Estimated by a model fitted to DFT

At the ML-estimated r²SCAN+rVV10 level, Dy2O3(110) with a ferroelectric orthorhombic HfO2(110) overlayer shows an ideal work of separation (W_sep) of 3.28 J m⁻².

According to ML-estimated r²SCAN+rVV10, Au(001) on Y-ended YB2(0001) (aluminium diboride structure) (remark: this method has passed no lab check, and failed one on pairs that react) has a separation work of 3.49 J m⁻².